{"compound": "crystalline RuSb/Al2O3 stack, with 4.5 O/nm² at the interface", "method": "ML-r2SCAN", "remark": "a learned potential made the glass", "work of separation W_sep without relaxation [J m-2]": 1.58}
{"compound": "Al3Hf/SiO2 stack", "method": "ML-r2SCAN", "remark": "a learned potential made the glass", "work of separation W_sep without relaxation [J m-2]": 0.83}
{"compound": "Ga3Hf/ZrO2 stack", "method": "ML-r2SCAN", "remark": "a learned potential made the glass", "work of separation W_sep without relaxation [J m-2]": 1.28}
{"compound": "Mn3Mg/Al2O3 stack", "method": "ML-r2SCAN", "remark": "a learned potential made the glass", "work of separation W_sep without relaxation [J m-2]": 1.67}